Machine-learning estimates for known or invented materials:

ML-r²SCAN+rVV10 run on Sb2TeBr (R-3m) finished: shear modulus = 11.9 GPa
ML-r²SCAN+rVV10 run on P-6m2 WC (11-20)/Pmc21 ScAlN2 (110) [wurtzite (10-10)] interface (remark: this method failed a lab check) finished: work of separation = 2.85 J/m²
ML-r2SCAN run on TiNi2Co2 (I4/mmm) finished: bulk modulus = 196 GPa
ML-r2SCAN run on TbCo4B4 (P42/nmc) finished: plasma frequency = 2.16 eV
ML-r²SCAN+rVV10 run on LaK3N4 (Cmmm) finished: predicted band gap = 0.00 eV
ML-r²SCAN+rVV10 run on OsB2 (210) with a Sn (100) overlayer (remark: this method failed a lab check) finished: work of separation = 1.82 J/m²
ML-r²SCAN with HSE06 band edges run on Sr4CeTh3P8 (R-3m), interstitial H (remark: further charges may be stable) finished: transition level above valence band (+1/0) = 0.87 eV
an ML model of a dielectric-dependent hybrid + SOC run on β-Al0.75La0.5Ga0.75O3/β-(Al0.375Ga0.625)2O3 heterojunction on a (010) β-Al0.75Ga1.25O3 substrate (remark: this method failed a lab check) finished: hole barrier from the first layer into the second = 0.02 eV
ML-r²SCAN+rVV10 with HSE06 band edges run on Fm-3m Ir(110) on P-4m2 AlInAs2(100) [zincblende (110)] (remark: this method failed a lab check) finished: electron barrier = 0.55 eV
ML-r2SCAN run on Li8Ca5ZnSi4N12 (C2/m) finished: predicted band gap = 3.17 eV
ML-r2SCAN run on ordered Sr0.25Ca1.75HfO4 (P222) (remark: without LO-TO splitting) finished: top optical phonon = 718 cm⁻¹
ML-r²SCAN+rVV10 run on Y2SnSe (P4/mmm) finished: energy of formation = -1.46 eV per atom
ML-r²SCAN+rVV10 with HSE06 band edges run on Cmc21 Zn2PN3 (100) on top of P63mc CdSe (10-10) finished: valence offset (film less substrate) = -0.43 eV
ML-r²SCAN+rVV10 run on amorphous S0.95Si0.05 (remark: a learned potential made the glass) finished: formation energy = -0.05 eV/atom
ML-HSE06 run on K2AgLaBr6 (Fm-3m) finished: predicted band gap = 4.55 eV
ML-r²SCAN+rVV10 with HSE06 band edges run on R-3m CuCrO2 (1-102) on top of F-43m AlP (110) finished: valence offset (film less substrate) = -0.26 eV
ML-r2SCAN run on amorphous Se0.38In0.26Sb0.26Ga0.1 (remark: a learned potential made the glass) finished: static dielectric constant = 27.9
ML-r²SCAN with HSE06 band edges run on trilithium phosphate (Li3PO4) (Pmn21), Ni replacing Li, in the growth limit that most favours this defect (remark: further charges may be stable) finished: formation energy with Fermi level in mid gap = 1.46 eV
ML-r2SCAN run on ZnTe (110)/TaCo3 interface finished: interface energy = 1.58 J/m²
ML-r2SCAN run on K6Mg6Sb3As2P (P4mm) (remark: without LO-TO splitting) finished: top optical phonon = 318 cm⁻¹
ML-r²SCAN+rVV10, quasi-harmonic to first order run on AgAlSeS (Cc) finished: mean linear thermal expansion at 300 K by r2SCAN = 5.5 10⁻⁶/K
ML-r²SCAN+rVV10 run on ordered K0.5Li0.5Al0.5In0.5Te2 (P-1) finished: bulk modulus = 20.5 GPa
ML-r²SCAN+rVV10 run on Mg4Pt2GaSi (P-6m2) finished: predicted band gap = 0.00 eV
ML-r²SCAN and r²SCAN+rVV10 run on ordered CdTe0.5Se0.5 (P-1) finished: electronic permittivity = 7.12